Machine-learning estimates, not calculations

{"formula": "monoclinic HfO2", "sg": "P21/c", "case": "substitutional Ti on the Hf sublattice next to interstitial Co", "xc": "surrogate HSE06", "remark": "shallow levels aren't counted", "+3/+2 level relative to the VBM [eV]": 1.46}